Predictions of a model fitted to DFT for real and hypothetical materials (not calculations):

compound	symmetry	system	theory	remark	result
Ba2Ga3Ge4Pd	P-4m2	-	ML-DFT-r2SCAN	-	unscreened plasma frequency 4.2 eV
YCo(BO3)2	P-31c	-	ML-r2SCAN+U	-	hole eff. mass 4 mₑ
orthorhombic BaPd(010)/orthorhombic In4Te3(010)	-	-	ML-r2SCAN+rVV10 with HSE06 band edges	this method failed a lab check	electron injection barrier 0.0 eV
amorphous Zr0.66Ga0.25Te0.09O1.875	-	-	ML-r2SCAN+rVV10	a learned potential made the glass	tensile modulus 120 GPa
HfS3Sr	Pnma	I_S center	ML-DFT-HSE06	further charges may be stable	(+1/0) CTL above the VBM 2.3 eV
CoO6Pb2Ta	Fm-3m	-	ML-DFT-r2SCAN	without LO-TO splitting	highest optical phonon frequency at Γ 808 cm^-1
C16H12BrN	C2	-	ML-r2SCAN+rVV10	-	effective mass of electrons 5 mₑ
amorphous Bi0.56Zr0.35Ti0.09O1.72	-	-	ML-r2SCAN with HSE06's shift	a learned potential made the glass; this method failed a lab check	predicted optical gap E_opt from Tauc extrapolation 3.5 eV
CsMn4S8	R-3m	(0001) surface	ML-DFT-r2SCAN	-	ΔE_ads(H2O) at the r²SCAN level -0.5 eV
H12MnN10Yb3	R-3m	-	ML-DFT-r2SCAN	-	r2SCAN plasma frequency 0.4 eV
Pd5Al3	Pbam	neutral Pd vacancy, Pd-rich	ML-DFT-r2SCAN	-	formation energy E_f 1.6 eV
IrNPdSr2	P4/mmm	-	ML-r2SCAN+U	-	modulus of rigidity (G) 38 GPa